Surrogate-model predictions

With ML-HSE06, we obtain for the first-neighbour pair formed by the Si-on-O substitution and Li at a site normally held by Hf in ferroelectric orthorhombic HfO2 a binding energy (positive if they attract) (Li_Hf(-3) + Si_O(-1) → Li_Hf–Si_O(-4)) of 0.23 eV. Calculations on B substituting for Ga next to a Cl atom at an interstitial site in wurtzite GaN with surrogate HSE06 yield an energy lowering upon pairing, B_Ga(0) + Cl_i(+1) → B_Ga–Cl_i(+1) of 1.25 eV.